compound & space group & method & formation energy from the elements [eV per atom] \\
\hline
Cs2NaAlP2 & Ibam & ML-r2SCAN+rVV10 & -0.73 \\
Bi3Mn2O7 & P21 & ML-r2SCAN+U & -1.58 \\
Nd3InSe6 & Cmc21 & ML-r2SCAN+rVV10 & -1.83 \\
Ca2Co3Cu3Ir4 & C2/m & ML-r²SCAN & -0.14 \\
ScPdAg2 & I4/mmm & ML-r²SCAN & -0.43 \\
Zr5Al11 & P4mm & ML-r²SCAN & -0.50 \\
V4MoTe9As & R3m & ML-r2SCAN+rVV10 & -0.37 \\
Mg5Al5Fe2Ag6 & I-4m2 & ML-r²SCAN & -0.09 \\